Ti5Sn3 on Si(110) | ML-r2SCAN with HSE06 band edges (remark: this method failed a lab check) | φBn: 0.35 eV
Ba2PdZrO6 in Fm-3m | ML-DFT-r2SCAN | estimated band gap: 1.57 eV
NbZn3 on 4H-SiC(000-1) | ML-r2SCAN with HSE06 band edges (remark: this method failed a lab check) | φBn: 1.86 eV
RbCuHfS3 in Cmcm | ML-DFT-r2SCAN | ε∞ (r2SCAN): 6.43